Estimated by a model fitted to DFT

Formula, Functional, Work per unit area to separate the interface into two free surfaces [J m-2]
P63/mmc Ta2GaC(0001) on P63/mcm Y5Si3(10-10), ML-estimated r2SCAN+rVV10, 3.78
cubic SrHg (110) deposited on face-centered cubic Ag (100), ML-estimated r2SCAN+rVV10, 1.7